## ordered Ca$_2$Al$_{1.5}$Ga$_{1.5}$ (space group Cmcm)
ML-r2SCAN+rVV10 results
enthalpy of formation: -0.45 eV atom⁻¹